# A fitted model's guesses for possibly hypothetical materials

We ran ML-r²SCAN with HSE06 band edges on PtPb4 on ZnO(10-10) (remark: this method failed a lab check) and found that its electron barrier is 0.0 eV.
When Au3Cu on diamond(110) is calculated with ML-r²SCAN with HSE06 band edges (remark: this method failed a lab check), the electron barrier is 3.9 eV.
We ran ML-r²SCAN with HSE06 band edges on the GaN (000-1)/Ni4B3 interface (remark: this method failed a lab check) and found that its electron barrier is 0.4 eV.
When the Si (001)/Ti3Ir interface, with Ca segregated at the interface is calculated with ML-r²SCAN with HSE06 band edges (remark: this method failed a lab check), the electron barrier is 0.2 eV.
When the Si (001)/AuAl2 interface, with Mo segregated at the interface is calculated with ML-r²SCAN with HSE06 band edges (remark: this method failed a lab check), the electron barrier is 0.6 eV.
When the GaN (000-1)/TiB2 interface is calculated with ML-r²SCAN with HSE06 band edges (remark: this method failed a lab check), the electron barrier is 0.1 eV.
When the Si (001)/YPb3 interface, with Se segregated at the interface is calculated with ML-r²SCAN with HSE06 band edges (remark: this method failed a lab check), the electron barrier is 0.2 eV.
When the AlN (0001)/Ru2Si interface is calculated with ML-r²SCAN with HSE06 band edges (remark: this method failed a lab check), the electron barrier is 2.6 eV.
We ran ML-r²SCAN with HSE06 band edges on the CdS (0001)/IrGe interface (remark: this method failed a lab check) and found that its electron barrier is 0.4 eV.
We ran ML-r²SCAN with HSE06 band edges on the Si (110)/ZrNi2Ga interface (remark: this method failed a lab check) and found that its electron barrier is 0.4 eV.
When the diamond (110)/NbAl3 interface is calculated with ML-r²SCAN with HSE06 band edges (remark: this method failed a lab check), the electron barrier is 4.4 eV.
We ran ML-r²SCAN with HSE06 band edges on the InAlAs2 (001)/RuZn3 interface (remark: this method failed a lab check) and found that its electron barrier is 0.5 eV.